ML estimates for materials that may not exist (not simulated directly):

Formula  Space group  Functional  ωp,max [eV]
cerium zirconium beryllium germanide (CeZrBe2Ge2)  P-3m1, no. 164  ML-DFT-r2SCAN  3.04